At the ML-DFT (r2SCAN) level, a dilute Co impurity in body-centered cubic tungsten shows a heat of solution ΔH_sol from the pure element of 1.19 eV.
According to ML-DFT (r2SCAN), monoclinic Ti3Sc4Zr5S3N9 in #15 has an estimated bandgap of 0.00 eV.
At the ML-DFT (r2SCAN) level, a neutral Mo vacancy in Mo3Ga in Pm-3n (Mo-rich) shows a formation energy E_f of 2.84 eV.
According to ML-r2SCAN with HSE06 band edges, a C vacancy (VC) in hexagonal Ga5C3As in #186 (remark: further charges may be stable) has a (0/+) charge transition level above the VBM of 0.61 eV.